ML estimates for known or invented materials (not calculations):

When largely disordered ReTl on a-HfO2, interfacial oxygen 7 nm⁻² is calculated with ML-DFT-r2SCAN (remark: a learned potential made the glass; this method failed a lab check), the eWF is 4.9 eV.
We ran ML-DFT-r2SCAN on a neutral vacancy on the indium sublattice (V_{In}) in orthorhombic Sn2In6Rh in #38 (In-rich chemical potentials) and found that its formation energy E_f is 0.4 eV.
We ran ML-r2SCAN+rVV10 on the interface between Ir (111) and FeB-structured ZrSi (210) (remark: this method failed a lab check) and found that its W_sep is 4.5 J/m^2.
We ran ML-DFT-r2SCAN on monoclinic SnBeAsP in #9 (remark: without LO-TO splitting) and found that its top zone-centre optical mode is 566 cm^-1.